Learned estimates of DFT results for materials that may not exist (not first-principles results):

When LaIn2Ag (space group Cmcm) is calculated with ML-DFT (r2SCAN), the colour CIELAB (L*) is 80.